Estimates from a network trained on simulations for materials that may not exist (not simulated directly)

ML-DFT (r2SCAN) predicts that the La6PtAu2N(001) surface (space group Cmmm, no. 65) has a surface energy γ of 0.8 J/m2.